{"compound": "CoNiGe4", "space_group": "Amm2", "method": "ML-r²SCAN", "electron-phonon resistivity at 300 K [μΩ-cm]": 20.0}